A fitted model's guesses for materials that may not exist (not first-principles results):

YSc4Ag5 (space group P4/mmm)
functional: ML-r²SCAN
shear modulus: 34 GPa

La₀.₅Bi₀.₅Ga₀.₅Sc₀.₅O₃/AgNbO₃ heterojunction on a (001) SrTiO₃ substrate
functional: an ML model of a dielectric-dependent hybrid + spin-orbit coupling
remark: this method failed a lab check
electron barrier from the first layer into the second layer: -1.7 eV

two-layer SnBi₂Se₄
functional: ML-r2SCAN+rVV10
remark: this method failed a lab check
interfacial work of separation: 0.30 J/m²

Al1 Be1 (space group Pm3̄m)
functional: ML-r²SCAN
resistivity ρ at 300 K: 4.4 μΩ·cm